Machine-learning estimates (not simulated directly):

Calculations on KBa2PaO5 (Immm, orthorhombic) with ML-r2SCAN+U yield a mean electron effective mass of 2.14 electron masses.
With ML-r2SCAN meta-GGA, we obtain for melt-quenched amorphous Y-Ge-O (cation ratio Y:Ge = 54:46) (remark: a learned potential made the glass) a formation energy of -2.96 eV/atom.
With ML-r2SCAN meta-GGA, we obtain for 6H-SiC (000-1) contacted by La5Si3 an interface energy of 1.52 J/m².
Calculations on LaPO4 (001) (monazite structure) with a W (110) overlayer with ML-r2SCAN+rVV10 (remark: this method failed a lab check) yield a work of separation of 1.13 J/m².
With ML-r2SCAN+rVV10, we obtain for amorphous Sn13As19Se36Te32 (remark: a learned potential made the glass) a formation energy of -0.05 eV/atom.
With ML-r2SCAN+rVV10, we obtain for melt-quenched amorphous Si27.8La10.8O40.5N20.9 (remark: a learned potential made the glass) a density of 3.97 g/cm³.
With ML-r2SCAN meta-GGA, we obtain for the aluminum–chlorine anti-site defect pair in AlCl3·6H2O (R-3c, rhombohedral) (charge: 0) an energy to exchange two nearby atoms of 7.67 eV.
With ML-r2SCAN meta-GGA, we obtain for the (112) surface of VWFe2 (P4/mmm) a surface energy of 2.87 J/m².
With ML-HSE06 hybrid DFT, we obtain for melt-quenched amorphous tantalum-germanium-tellurium (7 at.% Ta, 44 at.% Ge and 49 at.% Te) (remark: a learned potential made the glass) an estimated gap without tail states of 1.31 eV.
With ML-r2SCAN meta-GGA, we obtain for melt-quenched amorphous tantalum-silicon-arsenic-tellurium (27 at.% Ta, 11 at.% Si, 32 at.% As and 30 at.% Te) (remark: a learned potential made the glass) a static dielectric constant of 19.0.
Calculations on a ZnTe/In0.1875Al0.8125As0.5Sb0.5 heterostructure on GaSb(001) with ML-HSE06 + spin-orbit coupling (remark: this method failed a lab check) yield a hole barrier from the first layer into the second of -0.18 eV.
With ML-HSE06 hybrid DFT, we obtain for InVF6(111) surface (Fm-3m, cubic) (from the bulk band edges) an ionization potential of 8.37 eV.
With ML-r2SCAN+rVV10 with HSE06 band edges, we obtain for a sulfur-site vacancy in HfP2S6 (P42/m, tetragonal) (growth conditions giving the lowest defect formation energy) (remark: further charges may be stable) a formation energy with Fermi level in mid gap of 0.75 eV.
With ML-r2SCAN meta-GGA, we obtain for Ba3Bi2RhO9 (P-3m1, trigonal) an estimated band gap of 0.00 eV.
Calculations on AgSc5S8 (P42/mnm, tetragonal) (temperature: 300) with ML-r2SCAN meta-GGA yield a mean lattice thermal conductivity with one isotope of each element at 300 K by the Boltzmann equation in r2SCAN of 2.40 W/(m K).
Calculations on melt-quenched amorphous Hf19Si12.6Zr2.4O62N4 with ML-r2SCAN meta-GGA (remark: a learned potential made the glass) yield a static dielectric constant of 12.6.